Values estimated by a neural network (not first-principles results):

According to ML-r2SCAN+U, Rb2PaBr6 in P21/c has a net spin moment of 0.11 μB per atom.